compound & symmetry & system & theory & remark & result \\
\hline
amorphous GeAsSe (atomic ratio Ge:As:Se = 37:33:30) & - & - & ML-HSE06 & a learned potential made the glass & estimated E$_g$ (without band tails) 1.64 eV \\
junction between Na$_{0.5}$Ag$_{0.5}$TaO$_3$ and LaScO$_3$ (substrate: SrTiO$_3$(001)) & - & - & an ML model of a dielectric-dependent hybrid with spin–orbit coupling & this method failed a lab check & conduction band offset (LaScO$_3$ relative to Na$_{0.5}$Ag$_{0.5}$TaO$_3$) 2.33 eV \\
Fm-3m Co2FeGa(111) on P2/c GdTaO4(010) & - & - & ML-r2SCAN+rVV10 & this method failed a lab check & work of separation 1.26 J m-2 \\
amorphous CaAuFeGe (atomic ratio Ca:Au:Fe:Ge = 16:14:7:63) & - & - & ML-r2SCAN & a learned potential made the glass; the modulus is about 15% above a fully relaxed glass's & tensile modulus 61 GPa \\
Ir3 Pt1 & Pm-3m & - & ML-r2SCAN & - & bulk resistivity at room temperature 9.0 uOhm cm \\
Ge1 Mg6 Se8 & Fm-3m & - & ML-r2SCAN and HSE06 & - & high-frequency relative permittivity 6.30 \\
Bi1 O11 Sr2 V3 & P-1 & interstitial Li atom & ML-r2SCAN with HSE06 band edges & further charges may be stable & transition level ε(+1/0) measured from the VBM 2.96 eV \\
Tb2CuIr3 & R-3m & (10-17) surface & ML-RPBE & - & O adsorption energy (RPBE) -1.15 eV \\
amorphous Ge54Si11Sn10S25 & - & - & ML-r2SCAN+rVV10 & a learned potential made the glass & tensile modulus 63 GPa \\
monolayer TiS3 on Co(0001) & - & - & ML-r2SCAN+rVV10 & - & unrelaxed work of adhesion 2.47 J m-2 \\
Co2 Ta1 & P-3m1 & - & ML-r2SCAN & - & bulk resistivity at room temperature 64 uOhm cm \\
Ti$_3$B$_4$(001) on HfSe$_3$(001) & - & - & ML-r2SCAN+rVV10 & this method failed a lab check & work of separation 2.36 J m-2 \\
Ru$_2$P/Ge(111) & - & - & ML-r2SCAN with HSE06 band edges & this method failed a lab check & barrier height Φ$_{Bn}$ 0.57 eV \\
Li2Pt(OH)6 & P-3 & - & ML-r2SCAN+rVV10 & - & average electron effective mass 1.70 m0 \\
Sb(0001)/Si-ended V$_3$Si(111) stack & - & - & ML-r2SCAN+rVV10 & this method failed a lab check & work of separation 1.90 J m-2 \\
Gd1 K1 S2 & R-3m & neutral K vacancy, K-rich growth conditions & ML-r2SCAN+rVV10 & - & formation enthalpy 4.18 eV \\
Au5 Ni5 Y2 & C2/m & - & ML-r2SCAN & - & plasma frequency ω$_p$ 3.30 eV \\
Ta4 Tc15 Ti6 Y6 & Im-3m & - & ML-r2SCAN & - & shear elastic modulus 63 GPa \\
junction between SiGe (87.5% Ge) and SiGe (25% Ge) (substrate: Si$_{0.5}$Ge$_{0.5}$(001)) & - & - & ML-HSE06 with spin–orbit coupling & this method failed a lab check & conduction band offset (Si$_{0.75}$Ge$_{0.25}$ relative to Si$_{0.125}$Ge$_{0.875}$) -0.44 eV \\
Cl10 H12 N3 Ta3 & R-3m & (11-20) surface plane & ML-r2SCAN & - & ionization potential 4.34 eV \\
Ni3 O9 Sr4 & P321 & neutral O vacancy, O-rich growth conditions & ML-r2SCAN & - & formation enthalpy 1.80 eV \\
Ar(100) on Cu$_3$AsS$_4$(110) & - & - & ML-r2SCAN+rVV10 & this method failed a lab check & work of separation 0.12 J m-2 \\
amorphous Y$_{30}$In$_{10}$O$_{60}$ & - & - & ML-r2SCAN & a learned potential made the glass & static dielectric constant ε$_0$ 17.9 \\
Au1 S3 Y1 & P2$_1$/m & - & ML-r2SCAN+rVV10 & - & estimated band gap 0.65 eV \\